At the ML-r2SCAN meta-GGA level, La4Rh7As6 (Im-3m) shows an estimated band gap of 0.0 eV.
At the ML-r2SCAN+rVV10 level, the (100) surface of AgZn3GaS5 (P1) (from the bulk band edges) shows an ionization energy of 6.2 eV.
At the ML-r2SCAN+rVV10 level, amorphous B56Al26Zr18 oxide (remark: a learned potential made the glass) shows a formation energy of -2.9 eV/atom.
At the ML-r2SCAN+rVV10 level, BSc3Se6 (P-1) shows an estimated band gap of 1.1 eV.
According to ML-r2SCAN+rVV10 with HSE06 band edges, WB2(0001) on a ScAlN2(010) [wurtzite (10-10)] substrate (remark: this method failed a lab check) has an electron barrier of 1.7 eV.
At the ML-r2SCAN+rVV10 level, the (11-20) surface of Cu2MnTe2 (R-3m) shows an ionization energy of 4.7 eV.
According to ML-r2SCAN+U, BGe5IrNa5O18 (P-1) has a shear modulus of 33 GPa.
At the ML-r2SCAN meta-GGA level, the (001) surface of ZrAgZn (P4/nmm) shows a work function of 4.1 eV.
According to ML-r2SCAN+rVV10, CoAl(110) on an orthorhombic perovskite-type NaTaO3(001) substrate (remark: this method failed a lab check) has a work of separation of 1.2 J/m².
According to ML-HSE06 hybrid DFT, antimony at the germanium position (SbGe) in germanium(IV) nitride (Ge3N4) (P63/m) (remark: further charges may be stable) has a transition level above valence band (0/-1) of 3.0 eV.
According to ML-r2SCAN with HSE06 band edges, La5Si3 on top of AlN(10-10) (remark: this method failed a lab check) has an electron barrier of 2.4 eV.
At the ML-r2SCAN+rVV10 with HSE06 band edges level, CuInS2(110) on InF3(10-14) shows a valence offset (film less substrate) of 4.7 eV.